Output of a DFT surrogate for materials that may not exist (not simulated directly).

Crystal  Symmetry  Functional  C13 [GPa]
Mg4AgAl3  P4/mmm, no. 123  ML-r²SCAN  50
ScIr2Al10  Cmcm, no. 63  ML-r²SCAN  77
MgGaNiF6  P312, no. 149  ML-r²SCAN  76
Li6AgCd2  R-3m  ML-r²SCAN  10
Cr5GaSe5  C2/m  ML-r2SCAN+rVV10  34
La4Al2InGe4  I-42m, no. 121  ML-r²SCAN  40
HfGa  Pnma, no. 62  ML-r²SCAN  71
SrNIn2  Cmcm, no. 63  ML-r²SCAN  39
CaNiMgGe2  I-4m2  ML-r²SCAN  50
Sr4RhCuLi2  P-6m2, no. 187  ML-r2SCAN+rVV10  9
Ac4IrCSeI  P3m1, no. 156  ML-r²SCAN  33
Ca4Cd8B7AsS24  P-1, no. 2  ML-r²SCAN  34
BaRhPd  Pnma, no. 62  ML-r²SCAN  54
La3PtIr2Sb3  P-62m, no. 189  ML-r²SCAN  79
Sm6CuGe4Pt7  C2/m, no. 12  ML-r²SCAN  88
Sm3NiGaTe7  P63, no. 173  ML-r²SCAN  31